Estimated by a model fitted to DFT

At the estimated r²SCAN+rVV10 level, RbCl(100) [Fm3̄m] covered by ScB₂(101̄1) [P6/mmm] (remark: this method failed a lab check: work of separation) shows a work of separation per unit area of 0.64 J/m2.

At the estimated r²SCAN+rVV10 level, ZrO₂(110) [Fm3̄m] covered by Ta(110) [Im3̄m] (remark: this method failed a lab check: work of separation) shows a work of separation per unit area of 2.2 J/m2.

According to estimated r²SCAN+rVV10, P4/mbm Hf3Si2(100) on I41/amd YSi2(101) has a work of separation per unit area of 2.97 J/m2.

According to estimated r²SCAN+rVV10, C2/c Ba2ZnO3(001) on Fd-3m Si(100) has a work of separation per unit area of 1.45 J/m2.

According to estimated r²SCAN+rVV10, Ti₂N(110) [P4₂/mnm] covered by MoSi₂(001) [I4/mmm] has a work of separation per unit area of 4.33 J/m2.

According to estimated r²SCAN+rVV10, R-3c GaF3(10-14) on Pna21 BeSiN2(010) has a work of separation per unit area of 2.43 J/m2.

At the estimated r²SCAN+rVV10 level, BaTiO₃(112̄0) [R3m] covered by Ba₃V₂O₈(011̄2) [R3̄m] shows a work of separation per unit area of 1.13 J/m2.

At the estimated r²SCAN+rVV10 level, LaSn₃(100) [Pm3̄m] covered by LaPb₃(100) [Pm3̄m] shows a work of separation per unit area of 1.77 J/m2.

According to estimated r²SCAN+rVV10, P4/mmm NbRu(101) on C2/c NdNbO4(010) (remark: this method failed a lab check: work of separation) has a work of separation per unit area of 1.9 J/m2.

According to estimated r²SCAN+rVV10, Sc₂Te₃(001) [Fddd] covered by SrBi₂O₄(100) [C2/m] has a work of separation per unit area of 0.69 J/m2.

According to estimated r²SCAN+rVV10, NiB(110) [Cmcm] covered by MgCu₂(111) [Fd3̄m] has a work of separation per unit area of 3.14 J/m2.

According to estimated r²SCAN+rVV10, MgSiAs₂(001) [I4̄2d] covered by SrCuAs(101̄0) [P6₃/mmc] has a work of separation per unit area of 1.44 J/m2.